Approximate values: calculated results with some random noise added.

Approximate r²SCAN predicts the free energy change per solute atom on segregation from the bulk to grain boundaries for Ta alloyed with S (T = 450 K) to be about -3.6 eV.
Estimated 3D migration barrier for Agᵢ diffusion in Sc₂O₃ (Ia3̄, #206, bixbyite, charge state +1) (approximate HSE06): 0.78 eV.
For reference, the approximate dielectric-dependent hybrid + SOC VBO (β-Al₁.₅Ga₀.₅O₃ − β-Al₁.₂₅Ga₀.₇₅O₃) for a β-Ga₀.₅Al₁.₅O₃/β-Ga₀.₇₅Al₁.₂₅O₃ heterostructure, strained to β-Al₁.₅Ga₀.₅O₃ (010) (remark: this method failed a lab check: barrier for holes) is about -0.26 eV.
With approximate HSE06, the E_m along [1 2 1̄] for Geᵢ diffusion in LaAlO₃ (R3̄c, #167, rhombohedral, charge state +4) is 1.34 eV.
We report the approximate r2SCAN (VASP, relaxed, k points: 4) ΔSBH for electrons for B_Si at the a-Ni₀.₅₀Si₀.₅₀/Si contact (plane 3, site 1, 4 Si neighbours, sample 1) as about 0.32 eV.
The relative energy (Ga site in bulk-like GaAs vs. main interface site) that approximate HSE06 assigns to Ge substituting for Al or Ga at the AlAs/GaAs(001) interface (1.56×10¹⁴ per cm²) is 0.04 eV.
The approximate HSE06 relative solute energy in bulk Si₀.₇₅Ge₀.₂₅ (solute in bulk Si taken as zero) for the Si₀.₇₅Ge₀.₂₅/Si(110) heterojunction with In on an interfacial Ge or Si site (1.19×10¹⁴ per cm²) (remark: the alloy is an ordered stand-in) is -0.14 eV.
For the E(dopant in Al₀.₅Ga₀.₅As) − E(dopant in GaAs) of Si substituting for Al or Ga at the Al₀.₅Ga₀.₅As/GaAs(001) interface (1.56×10¹⁴ per cm²), approximate r²SCAN yields about 0.07 eV.
The short answer is that the approximate r2SCAN+rVV10 ideal work of separation for the Co(0001)–Sn-terminated CaSnO₃(010) (orthorhombic perovskite type) interface (remark: this method failed a lab check: a work of adhesion's change between two substrates) is 1.96 J/m^2.
The short answer is that the approximate r²SCAN ΔE_seg per defect for the Cu Σ9(114) GB with interstitial S (site 1) and substitutional C (large-volume site) is about -0.7 eV.
Approximate HSE06 | diffusion of the Se_{As}-V_{As} complex in AlAs (F4̄3m, #216, zinc-blende, charge state +2) (remark: The guest and the vacancy have formal charges of one sign, so they may repel, and be kept together only by the definition) | 3D migration barrier | about 2.56 eV
For a system consisting of C substituting for O next to Y substituting for Hf (CO–YHf) in HfO₂ (Pca2₁, #29) (remark: the host may rearrange around C_O–Y_Hf(+5); C_O–Y_Hf(+5) may not be converged), the approximate HSE06 metastable charge-state transition level (+5/+4) referenced to the VBM is about 3.06 eV.
The approximate HSE06 prediction for the metastable charge-state transition level (+3/+2) under the CBM of C substituting for O next to a vacancy on the O sublattice (CO–VO) in m-HfO₂ is 3.34 eV.
